Machine-learning estimates, not calculations

{"compound": "Pnnm PtGe2(010)/P6_3/mmc PtSb(10-10) stack", "method": "ML-estimated r2SCAN+rVV10", "work of separation (WoS) [J/m2]": 1.29}
{"compound": "Fm-3m Li3Sb(100)/Pm-3m RbCaF3(100) stack", "method": "ML-estimated r2SCAN+rVV10", "work of separation (WoS) [J/m2]": 1.12}
{"compound": "Fm-3m InTe(111)/Fm-3m Cu(110) stack", "method": "ML-estimated r2SCAN+rVV10", "work of separation (WoS) [J/m2]": 1.66}
{"compound": "P4/mmm FePt(100)/Fm-3m VH2(110) stack", "method": "ML-estimated r2SCAN+rVV10", "work of separation (WoS) [J/m2]": 3.67}
{"compound": "P6_3/mmc Ti2InN(0001)/P4/nmm BiOBr(001) stack", "method": "ML-estimated r2SCAN+rVV10", "remark": "this method failed a lab check: work of separation", "work of separation (WoS) [J/m2]": 1.63}
{"compound": "Fm-3m TbN(100)/Fd-3m MgAl2O4(100) stack", "method": "ML-estimated r2SCAN+rVV10", "work of separation (WoS) [J/m2]": 2.01}
{"compound": "Fd-3m LaRu2(100)/R-3m KLaO2(10-14) stack", "method": "ML-estimated r2SCAN+rVV10", "remark": "this method failed a lab check: work of separation", "work of separation (WoS) [J/m2]": 1.63}
{"compound": "Fd-3m LaRu2(111)/Fm-3m Al(110) stack", "method": "ML-estimated r2SCAN+rVV10", "work of separation (WoS) [J/m2]": 3.1}
{"compound": "Pm-3m Ba3SnO(100)/Fm-3m LaBi(100) stack", "method": "ML-estimated r2SCAN+rVV10", "work of separation (WoS) [J/m2]": 1.01}
{"compound": "Pm-3m ZrRh3(100) on Pm-3m TaIr3(100)", "method": "ML-estimated r2SCAN+rVV10", "work of separation (WoS) [J/m2]": 7.35}
{"compound": "Cmcm Nb2B3(010)/I-42m Cu2CdSnTe4(101) stack", "method": "ML-estimated r2SCAN+rVV10", "remark": "this method failed a lab check: work of separation", "work of separation (WoS) [J/m2]": 2.76}
{"compound": "Im-3m Na(110)/Cmcm CaPtO3(110) stack", "method": "ML-estimated r2SCAN+rVV10", "remark": "this method failed a lab check: work of separation", "work of separation (WoS) [J/m2]": 2.67}
{"compound": "P6/mmm NbAu2(10-10)/Fm-3m Co2FeAl(111) stack", "method": "ML-estimated r2SCAN+rVV10", "work of separation (WoS) [J/m2]": 5.41}
{"compound": "Cmce Ba2PdF6(100)/Fm-3m NaI(100) stack", "method": "ML-estimated r2SCAN+rVV10", "work of separation (WoS) [J/m2]": 0.65}
{"compound": "C2/m CuAl(001)/I-4 Cu2ZnGeTe4(001) stack", "method": "ML-estimated r2SCAN+rVV10", "remark": "this method failed a lab check: work of separation", "work of separation (WoS) [J/m2]": 1.6}
{"compound": "P6_3/mmc Tc(10-11)/P6_3mc KSnAs(10-10) stack", "method": "ML-estimated r2SCAN+rVV10", "remark": "this method failed a lab check: work of separation", "work of separation (WoS) [J/m2]": 2.18}
{"compound": "Pm-3m LaZn(110)/P6_3/mmc Ru(0001) stack", "method": "ML-estimated r2SCAN+rVV10", "work of separation (WoS) [J/m2]": 3.44}
{"compound": "P6_3/mmc Ti2GaC(10-10)/Pna2_1 ZnCl2(010) stack", "method": "ML-estimated r2SCAN+rVV10", "remark": "this method failed a lab check: work of separation", "work of separation (WoS) [J/m2]": 0.93}
{"compound": "R-3m BaGeF6(10-10) on Fm-3m BaSe(100)", "method": "ML-estimated r2SCAN+rVV10", "work of separation (WoS) [J/m2]": 0.28}
{"compound": "Pm-3m SmRh(110)/Pnma Bi2S3(100) stack", "method": "ML-estimated r2SCAN+rVV10", "remark": "this method failed a lab check: work of separation", "work of separation (WoS) [J/m2]": 1.85}
{"compound": "P6_422 TaSi2(10-11)/Pnma BiF3(101) stack", "method": "ML-estimated r2SCAN+rVV10", "remark": "this method failed a lab check: work of separation", "work of separation (WoS) [J/m2]": 1.21}
{"compound": "Fm-3m Ir(110)/P2_13 PdGa(110) stack", "method": "ML-estimated r2SCAN+rVV10", "work of separation (WoS) [J/m2]": 4.64}
{"compound": "I4/mmm TiGa3(001) on P4/mmm MnIr(112)", "method": "ML-estimated r2SCAN+rVV10", "work of separation (WoS) [J/m2]": 3.99}
{"compound": "P4/mbm Ta3B2(100) on Pmmm KAuO2(011)", "method": "ML-estimated r2SCAN+rVV10", "remark": "this method failed a lab check: work of separation", "work of separation (WoS) [J/m2]": 4.72}